Values estimated by a neural network for known or invented materials (not first-principles results):

ML-r²SCAN with HSE06 band edges run on BeTe (001) with a RuB₂ overlayer (remark: this method failed a lab check) finished: Schottky barrier to the conduction band = 1.69 eV